Q: What does ML-r²SCAN+rVV10 with HSE06 band edges give for ZnGeN2(010) with a CuAu(001) overlayer (remark: this method failed a lab check)?
A: The Schottky barrier height for electrons is 1.33 eV.

Task: estimate the ML-r²SCAN+rVV10 with HSE06 band edges result for CaAl4O7(110) with a Zr(0001) overlayer (remark: this method failed a lab check).
Answer: Schottky barrier height for electrons 1.24 eV

Task: estimate the ML-r²SCAN+rVV10 with HSE06 band edges result for rhombohedral Ga2O3(01-12) with an α-W(110) overlayer, lattice match 2 (remark: this method failed a lab check).
Answer: Schottky barrier height for electrons 0.77 eV

Q: What does ML-r²SCAN+rVV10 with HSE06 band edges give for BaSiN2(010) with a Sc3InN(111) overlayer (remark: this method failed a lab check)?
A: The Schottky barrier height for electrons is 3.71 eV.

Task: estimate the ML-r²SCAN+rVV10 with HSE06 band edges result for CaAl4O7(11-1) with a NbC(100) overlayer (remark: this method failed a lab check).
Answer: Schottky barrier height for electrons 2.09 eV

Task: estimate the ML-r²SCAN+rVV10 with HSE06 band edges result for SrN2O6(111) with a Ti(0001) overlayer (remark: this method failed a lab check).
Answer: Schottky barrier height for electrons 0.97 eV

Task: estimate the ML-r²SCAN+rVV10 with HSE06 band edges result for Ag2O(110) with an Au(110) overlayer (remark: this method failed a lab check).
Answer: Schottky barrier height for electrons 0.37 eV

Task: estimate the ML-r²SCAN+rVV10 with HSE06 band edges result for Cr2O3(10-11) with a hexagonal Co(0001) overlayer (remark: this method failed a lab check).
Answer: Schottky barrier height for electrons 1.98 eV